ML estimates for known or invented materials:

Calculations on Ca2Mg2As3 (space group C2/m) (at 300 K) with ML-r2SCAN yield a κL (isotopically pure) of 2.99 W/m·K.

Calculations on lutetium orthoniobate (space group I4₁/amd) with ML-r2SCAN yield a κL (avg., isotopically pure, 300 K, r2SCAN-BTE) of 4.6 W/m·K.

With ML-r2SCAN, we obtain for BaIn₂O₇Sm₂ (space group P-1) (at 300 K) a κL (isotopically pure) of 2.42 W/m·K.

With ML-r2SCAN+rVV10, we obtain for palladium disulfide (space group P2₁/c) (at 300 K) a κL (isotopically pure) of 21.0 W/m·K.

With ML-r2SCAN, we obtain for BeMg₁₅S₁₆ (space group I-43m) a κL (avg., isotopically pure, 300 K, r2SCAN-BTE) of 18.2 W/m·K.

With ML-r2SCAN, we obtain for As₄Bi₄O₁₁S (space group Pc) (temperature: 300) a κL (avg., isotopically pure, 300 K, r2SCAN-BTE) of 0.99 W/m·K.

With ML-r2SCAN+rVV10, we obtain for As₂GeTe₄ (space group P-43m) (at 300 K) a κL (isotopically pure) of 1.00 W/m·K.

Calculations on MnVFeO6 (space group Pbcn) (at 300 K) with ML-r2SCAN+U yield a κL (isotopically pure) of 7.6 W/m·K.

With ML-r2SCAN, we obtain for CH6N6O (space group P21/c) (temperature: 300) a κL (avg., isotopically pure, 300 K, r2SCAN-BTE) of 2.38 W/m·K.

Calculations on AlInMnS₄ (space group I-4) (temperature: 300) with ML-r2SCAN yield a κL (avg., isotopically pure, 300 K, r2SCAN-BTE) of 8.0 W/m·K.

With ML-r2SCAN, we obtain for CaSe₆V₂ (space group C2/c) (at 300 K) a κL (isotopically pure) of 0.83 W/m·K.

Calculations on ordered Sr₀.₇₅Ba₀.₂₅O (space group Cmmm) (at 300 K) with ML-r2SCAN yield a κL (isotopically pure) of 4.2 W/m·K.

With ML-r2SCAN, we obtain for GeHg₂N₄Si (space group I-4) a κL (avg., isotopically pure, 300 K, r2SCAN-BTE) of 4.1 W/m·K.

Calculations on K3FeO3 (space group C2/m) (at 300 K) with ML-r2SCAN+U yield a κL (isotopically pure) of 1.38 W/m·K.

With ML-r2SCAN+rVV10, we obtain for I₄Nb₂SeTe₃ (space group P1) (temperature: 300) a κL (avg., isotopically pure, 300 K, r2SCAN-BTE) of 1.65 W/m·K.

With ML-r2SCAN, we obtain for HfO₆Zr₂ (space group P4₂/mnm) (at 300 K) a κL (isotopically pure) of 11.4 W/m·K.